Machine-learning estimates for materials that may not exist:

At the ML-HSE06 level, BC₅F₂MnO₅ (P2₁/m, monoclinic) shows a predicted band gap of 4.82 eV. According to ML-r²SCAN+rVV10, Eu(C2H6OS)2(SCF)2 (P-1) has a formation energy of -0.64 eV atom⁻¹. According to ML-r2SCAN, LaY2Zr35Rh21 (Cmmm) has an αV/3 at 300 K of 7.8 ppm/°C. At the ML-r2SCAN level, Ta2NbSc (P63/mmc) (remark: without LO-TO splitting) shows a highest optical phonon frequency at Γ of 226 1/cm. At the ML-r²SCAN+rVV10 level, Ac₄Mg₂O (I4/mmm, tetragonal) shows an incompressibility of 38.4 GPa. At the ML-HSE06 with spin–orbit coupling level, the In₀.₆₈₇₅Al₀.₃₁₂₅As₀.₆₂₅P₀.₃₇₅–Al₀.₉₃₇₅In₀.₀₆₂₅As heterointerface (substrate: InP₀.₆₂₅Sb₀.₃₇₅(001)) (remark: this method failed a lab check) shows an Ev(first layer) - Ev(second layer) of 0.02 eV. According to ML-vdW-DF3-opt2, K6SCl (C2/m) has a predicted band gap of 0.00 eV. According to ML-r2SCAN, a solid solution of thallium in silver at a temperature of 600 K has a free energy of grain boundary segregation of -0.24 eV. At the ML-r2SCAN level, Ca4NiZn3 (Pmm2) shows a predicted band gap of 0.00 eV. According to ML-r2SCAN, Cs₂NpO₆Sr (Fm3̄m, cubic) (remark: without LO-TO splitting) has a highest optical phonon frequency at Γ of 716 1/cm. According to ML-r2SCAN, the interface between BaZr and amorphous Al₂O₃, with 4.5 O/nm² at the interface (remark: a learned potential made the glass) has a work of separation with slabs frozen at the interface geometry of 2.39 J m-2. At the ML-r2SCAN level, a neutral N vacancy in ZnTh2N3 (Immm) (N-rich) shows a defect formation energy of 2.29 eV. According to ML-r2SCAN, a solid solution of mercury in gold at a temperature of 600 K has a free energy of grain boundary segregation of -0.26 eV. At the ML-r²SCAN+U level, CsRbAg3MoH11 (Cm) shows an incompressibility of 19.1 GPa. At the ML-r²SCAN+rVV10 level, P63mc AlN(10-10) on P-1 In4Sn3O12(001), fit 2 (remark: this method failed a lab check) shows a work per unit area to separate the interface into two free surfaces of 2.53 J m-2. At the ML-r2SCAN level, Al₄NRhSr₂ (Amm2, orthorhombic) shows an incompressibility of 62 GPa. According to ML-r2SCAN, one cerium and one silicon atom with their lattice sites swapped in Ce₃Si₄Zn₄ (Immm, orthorhombic) (charge: 0) has an antisite pair formation energy (nearby sites) of 3.78 eV. According to ML-r²SCAN+rVV10 with HSE06 band edges, the single-layer InSe/Ag (111) interface (remark: this method failed a lab check) has a Schottky barrier height for electrons of 0.14 eV. According to ML-HSE06, F₁₅Hg₂LiMg₂Zn₄ (Cc, monoclinic) has a predicted band gap of 3.33 eV. At the ML-r²SCAN with HSE06's shift level, melt-quenched amorphous Ga₁₆Te₈₄ (remark: a learned potential made the glass; this method failed a lab check) shows a predicted optical band gap (Tauc) of 0.61 eV. At the ML-r2SCAN level, CaO₆ScTiY (Pc, monoclinic) shows a formation energy of -3.66 eV atom⁻¹. According to ML-r2SCAN, LaGa₃ in contact with ZnTe (001) has an interface energy per unit area of -0.43 J m-2. At the ML-HSE06 level, Mgᵢ in Mg₄SeTe₃ (Pmn2₁, orthorhombic) (remark: further charges may be stable) shows a trap level Et − Ev (+/0) of 2.77 eV. At the ML-r2SCAN level, a solid solution of zirconium in cobalt at a temperature of 600 K shows a free energy of grain boundary segregation of -0.99 eV.